# A fitted model's guesses for possibly hypothetical materials (not first-principles results)

Calculations on Ca$_{2}$AsI(0001)/cubic GaN(110), coincidence cell 2 with ML-r2SCAN+rVV10 with HSE06 band edges yield a CBO (Ca$_{2}$AsI relative to GaN) of 0.03 eV.

With ML-r2SCAN+rVV10 with HSE06 band edges, we obtain for InSb(111)A/GaF$_{3}$(10-11) a CBO (InSb relative to GaF$_{3}$) of -1.43 eV.

Calculations on Cd$_{2}$GeAs$_{4}$(001)/TeO$_{2}$(101) with ML-r2SCAN+rVV10 with HSE06 band edges yield a CBO (Cd$_{2}$GeAs$_{4}$ relative to TeO$_{2}$) of -0.90 eV.

Calculations on Fm-3m KI(100) on Pnma Cd2GeAs4(001) with ML-r2SCAN+rVV10 with HSE06 band edges yield a CBO (KI relative to Cd$_{2}$GeAs$_{4}$) of 1.95 eV.